Surrogate-model predictions

Q: What does estimated r²SCAN+rVV10 give for the cubic TaC(100)/cubic CdTe(111)B interface (remark: this method failed a lab check: work of separation)?
A: The ideal work of separation is 0.71 J/m².

Q: What does estimated r²SCAN+rVV10 give for the cubic InP(100)/rhombohedral CuGaO2(01-12) interface?
A: The ideal work of separation is 0.81 J/m².

Task: estimate the estimated r²SCAN+rVV10 result for the β′-TaRu(101)/antifluorite Mg2Si(110) interface (remark: this method failed a lab check: work of separation).
Answer: ideal work of separation 3.15 J/m²

Q: What does estimated r²SCAN+rVV10 give for Au(111) on Si-ended CoSi(111) (FeSi structure) (remark: this method has passed no lab check, and failed one on pairs that react)?
A: The ideal work of separation is 2.74 J/m².